Estimates, from a fitted model

compound | ML-estimated transverse sound velocity [km/s]
RbBaCu2: 1.33
Tl0.72Ag0.28VS2: 2.18
YHS2: 2.55
cubic La5Gd3O12 (Ia-3d): 2.84
ReSi2O6: 3.38
Fe2Pt: 2.21
tetragonal Tl2.89Ag0.11BiSe4 (I-42m): 1.20
Cr2C: 4.31
Rh3Se: 2.43
S4Ga9.2Sn2.8: 2.24
K8Zn17.1Cu0.9Sb28: 1.95
Ti3NiP7 (Pnma): 4.51
HfFeAs: 2.64
Cu0.9Ag0.1InTe2: 1.80
cubic LuNi0.8Co0.2Sb (F-43m): 2.56
GdCu0.17In1.83: 2.08
Br2Te: 1.27
Ba2Ag2AsP: 2.37
BeZrNi2Sb2: 2.95
B4Pd: 4.73
Ag9As7Mn3Nd2: 1.92
C4Ti3Tm2: 4.15
hexagonal Y2AlC (P63/mmc): 3.50
Ga0.05Cu2Si0.95Se3: 2.19
B3GaP4: 5.9
Pr2GaCo2: 1.86
ZnTiPd2As2: 2.30
NaSrEr2SbP2: 2.52